Estimated by a model fitted to DFT

AlN (P63mc), Mn migration by the interstitial mechanism, wurtzite, charge +1 by ML-estimated HSE06 -> diffusion barrier 2.65 eV